Au(001)/NaCl(110) interface by ML-r2SCAN+rVV10 with HSE06 band edges -> E$_{c}$ − E$_{F}$ at the interface 3.35 eV
Sn(100) on MgTiO3(0001) (ilmenite structure) by ML-r2SCAN+rVV10 with HSE06 band edges -> E$_{c}$ − E$_{F}$ at the interface 1.94 eV
Tl(0001) on Ta2O5(100) (B-type pentoxide structure) by ML-r2SCAN+rVV10 with HSE06 band edges -> E$_{c}$ − E$_{F}$ at the interface 0.36 eV
Sc(0001)/CdF$_{2}$(110) interface by ML-r2SCAN+rVV10 with HSE06 band edges -> E$_{c}$ − E$_{F}$ at the interface -0.03 eV
Pt(001)/MgCO$_{3}$(10$\bar{1}$4) interface by ML-r2SCAN+rVV10 with HSE06 band edges -> E$_{c}$ − E$_{F}$ at the interface 3.58 eV
Re(0001) on SrF2(111) (fluorite structure) by ML-r2SCAN+rVV10 with HSE06 band edges -> E$_{c}$ − E$_{F}$ at the interface 3.38 eV
Tl(0001)/KTaO$_{3}$(110) interface by ML-r2SCAN+rVV10 with HSE06 band edges -> E$_{c}$ − E$_{F}$ at the interface -0.53 eV
Cu3Au(111) on HfGeO4(001) (scheelite structure) by ML-r2SCAN+rVV10 with HSE06 band edges -> E$_{c}$ − E$_{F}$ at the interface 1.84 eV
Na(110)/LiNbO$_{3}$(11$\bar{2}$0) interface by ML-r2SCAN+rVV10 with HSE06 band edges -> E$_{c}$ − E$_{F}$ at the interface 0.30 eV
Au(111)/LiF(001) interface by ML-r2SCAN+rVV10 with HSE06 band edges -> E$_{c}$ − E$_{F}$ at the interface 6.63 eV
Al(111)/Ti-terminated PbTiO$_{3}$(100) interface by ML-r2SCAN+rVV10 with HSE06 band edges -> E$_{c}$ − E$_{F}$ at the interface 0.43 eV
Re(0001)/NaTaO$_{3}$(001) interface by ML-r2SCAN+rVV10 with HSE06 band edges -> E$_{c}$ − E$_{F}$ at the interface 0.32 eV